In place of calculations or measurements, all entries below give a machine-learned model's estimate of what the named method would yield. Some random noise has been added.

Within ML-estimated r2SCAN, the segregation energy for the amorphous Mg0.8Al0.2O1.1/Si(001) heterointerface hosting a substitutional Bi atom (remark: an idealized interface; a learned potential made the glass) comes to 0.0 eV.
For the segregation energy (negative when the best interface site is more stable than a site inside the semiconductor) for one P atom in place of a host Si atom in the interfacial region of Mo3Ge (A15)/Si(001) (remark: an idealized interface), the ML-estimated r2SCAN value is -1.0 eV.
What does ML-estimated r2SCAN give for the interfacial dopant segregation energy of the Ag interstitial at the interface that Si(110) forms with Ta3Au (relaxed from COD 1510309) (remark: an idealized interface)? about -2.3 eV.
For an interface between Nb3Ga2 and SiGe(110) containing Sb on a host lattice site (remark: an idealized interface), the ML-estimated r2SCAN best-site segregation energy is about -1.16 eV.
Method: ML-estimated r2SCAN; property: best-site segregation energy; structure: interstitial Ag at the buried interface of Nb3Rh-covered Si(110) (remark: an idealized interface); value: -2.0 eV.
The ML-estimated r2SCAN value of the interfacial segregation energy for one Co atom in an interstitial position where La2Ni3 meets Si(001) (remark: an idealized interface) is -2.47 eV.
The value we adopt for the ML-estimated r2SCAN segregation energy (energy change on moving the dopant from inside the semiconductor to its most stable interface site) of the S-on-Ge substitution placed at the YSb-on-Ge(001) interface (remark: an idealized interface) is about -2.76 eV.
Result for C at a site normally held by Si at the interface of HfGe on Si(110) (remark: an idealized interface), ML-estimated r2SCAN level, interface segregation energy (referenced to the dopant inside the semiconductor, negative if the best interface site attracts it): -1.66 eV.
When a single In atom replacing Si at the interface of Si(110) with an overlayer of HfW2 (relaxed from COD 1538989) (remark: an idealized interface) is treated with ML-estimated r2SCAN, the segregation energy (energy change on moving the dopant from inside the semiconductor to its most stable interface site) is -1.27 eV.
The entry for the P_Si substitutional defect at the interface between amorphous Hf2La2O7 and Si(001) (remark: an idealized interface; a learned potential made the glass) records the ML-estimated r2SCAN interface segregation energy (referenced to the dopant inside the semiconductor, negative if the best interface site attracts it) as about -0.3 eV.
Note on S occupying one Si site at the interface of Si(110) with an overlayer of YAu (relaxed from COD 1510318) (remark: an idealized interface): segregation energy (best interface site versus semiconductor bulk, negative values favour pile-up) with ML-estimated r2SCAN is -3.5 eV.
The ML-estimated r2SCAN value of the segregation energy (minimum dopant energy over interface sites minus its energy within the semiconductor) for C occupying one Ge site at the interface of Ge(001) with an overlayer of W (bcc) (remark: an idealized interface) is about -2.37 eV.
The short answer is that the ML-estimated r2SCAN segregation energy (dopant energy at the best interface site minus that inside the semiconductor) for one N atom in place of a host Ge atom at the interface that Ge(111) forms with Er5Si3 (remark: an idealized interface) is about -4.1 eV.
